Surrogate-model predictions

{"compound": "diamond (C)", "system": "Naᵢ-Cᵢ associate", "method": "estimated hybrid DFT (HSE06)", "association energy (Fermi energy at the valence band edge, > 0 is attractive) [eV]": 0.28}
{"compound": "wurtzite AlN", "space_group": "P6₃mc", "system": "Crᵢ-S(N) associate", "method": "ML-estimated hybrid DFT (HSE06)", "association energy ((S(N)-Crᵢ)⁺ formed from S(N)⁺ + Crᵢ⁰, > 0 is attractive) [eV]": 0.32}